Learned estimates of DFT results for real and hypothetical materials (not first-principles results).

LiInS₂ (lithium indium sulfide) (I4̄2d) by ML-r²SCAN => electronic contribution to the dielectric constant 4.6
BaAc₂GeSe₂ (P6₃/mmc) by ML-HSE => predicted VBM–CBM gap 0.2 eV
Ca₂FeTaO₆ (P6₃mc) by ML-r2SCAN+U (remark: without LO-TO splitting) => ω_max(Γ) 854 cm⁻¹
glassy Al₂O₃-TiO₂ (molar ratio 49.3:50.7) by ML-r2SCAN+rVV10 (remark: a learned potential made the glass) => elastic modulus (E) 149 GPa